Rough figures, taken from calculations and perturbed at random

- gallium monoarsenide, O_i diffusion, charge state 0: approximate DFT (r2SCAN) migration barrier for 3D percolation 1.58 eV
- bixbyite yttrium sesquioxide, Co_i diffusion, charge state +1, unpaired electrons: 2: approximate DFT (r2SCAN) migration barrier for 3D percolation 1.23 eV